Surrogate-model predictions

Q: What does ML-predicted HSE06 hybrid DFT give for the Be(i)-Ba(Hf) complex in monoclinic HfO2?
A: The pair binding energy for neutral defects (positive = bound) is 6.93 eV.

Q: What does ML-predicted HSE06 hybrid DFT give for the S(C)-Be(Si) complex in 3C-SiC?
A: The pair binding energy for Be(Si)′′ + S(C)•• ⇌ (Be(Si)-S(C))× (positive = bound) is 3.14 eV.